| crystal | space group | case | functional | defect formation enthalpy ΔH_f [eV] |
|---|---|---|---|---|
| LiMgSnRh | R32 | neutral Rh vacancy (VRh), Rh-rich | ML-DFT (r2SCAN) | 1.63 |
| KTiHF₆ | P1 | neutral K vacancy (VK), K-rich | ML-DFT (r2SCAN) | 8.44 |
| GaAl₂N₃ | Cc | neutral N vacancy (VN), N-rich | ML-DFT (r2SCAN) | 5.20 |
| CaSc2O4 | Cmcm | neutral Sc vacancy, Sc-rich | ML-DFT (r2SCAN) | 13.18 |